Provenance: each value below was estimated by a machine-learned model emulating the named method, and none was calculated or measured. Some random noise has been added.

What does surrogate r2SCAN meta-GGA give for the minimum segregation energy (interface minus semiconductor interior, at the most favourable site) of substitutional P at the interface of Si(100) with an overlayer of Y$_2$In (remark: an idealized interface)? -1.47 eV.
In the case of interstitial Ta placed at the amorphous Nb$_2$O$_5$-on-Si(100) interface (remark: an idealized interface; a learned potential made the glass), the interface segregation energy (referenced to the dopant inside the semiconductor, negative if the best interface site attracts it) from surrogate r2SCAN meta-GGA is -1.6 eV.
According to surrogate r2SCAN meta-GGA, the segregation energy per atom (most stable interface position minus a position inside the semiconductor) for one O atom in an interstitial position at the interface between Hf$_5$Si$_3$ (Mn5Si3 type) and SiGe(110) (remark: an idealized interface) equals about -1.4 eV.
In the surrogate r2SCAN meta-GGA description of Tm (hcp) on SiGe(110) with one Mo atom in an interstitial position at the interface (remark: an idealized interface), the interface segregation energy (referenced to the dopant inside the semiconductor, negative if the best interface site attracts it) is -2.35 eV.
Applied to the Be-on-Ge substitution at the interface that Ge(100) forms with amorphous HfO$_2$ (remark: an idealized interface; a learned potential made the glass), surrogate r2SCAN meta-GGA gives the segregation energy (energy change on moving the dopant from inside the semiconductor to its most stable interface site) as -1.6 eV.
The surrogate r2SCAN meta-GGA value of the best-site segregation energy (interface minus semiconductor interior) for one W atom in an interstitial position located at the Si(110)/HfRu boundary (remark: an idealized interface) is -3.7 eV.
For substitutional In at the junction of amorphous Al$_2$O$_3$ and Si(100) (remark: an idealized interface; a learned potential made the glass), the segregation energy at the surrogate r2SCAN meta-GGA level of theory is -0.20 eV.
The surrogate r2SCAN meta-GGA data give the interface segregation energy (referenced to the dopant inside the semiconductor, negative if the best interface site attracts it) for a substitutional As atom sitting between the HfH$_2$ film and the Si(111) surface (remark: an idealized interface) as -1.0 eV.
Method: surrogate r2SCAN meta-GGA; property: segregation energy (best interface site versus semiconductor bulk, negative values favour pile-up); structure: one Pt atom in an interstitial position at the interface of SiGe(100) with an overlayer of YSn$_3$ (relaxed from COD 4343790) (remark: an idealized interface); value: -2.8 eV.
The value we adopt for the surrogate r2SCAN meta-GGA segregation energy (energy change on moving the dopant from inside the semiconductor to its most stable interface site) of the Zn_i defect where Ca meets Si(100) (remark: an idealized interface) is -1.98 eV.
This section concerns NbGe$_2$ (CrSi2 type) on Si(110) with the In_Si substitutional defect at the interface (remark: an idealized interface), whose segregation energy per dopant atom in surrogate r2SCAN meta-GGA is -1.29 eV.
Applied to Ga on the Si sublattice sitting between the Al film and the SiGe(110) surface (remark: an idealized interface), surrogate r2SCAN meta-GGA gives the segregation energy (best interface site versus semiconductor bulk, negative values favour pile-up) as -0.5 eV.
According to surrogate r2SCAN meta-GGA, the dopant segregation energy for the Tl/Si(100) heterointerface hosting an interstitial Cu atom (remark: an idealized interface) equals about -1.6 eV.
Using surrogate r2SCAN meta-GGA, we find that the interfacial segregation energy for Ga occupying one Si site at the Si(111) face beneath a layer of TaN (remark: an idealized interface) is -0.9 eV.
For interstitial Mn at the interface between TiIr$_3$ and Si(100) (remark: an idealized interface), we find the surrogate r2SCAN meta-GGA dopant segregation energy to be -2.8 eV.
The surrogate r2SCAN meta-GGA segregation energy (minimum dopant energy over interface sites minus its energy within the semiconductor) for a single Pd interstitial at the interface of Ta$_5$Si$_3$ on Ge(100) (remark: an idealized interface) is -1.71 eV.
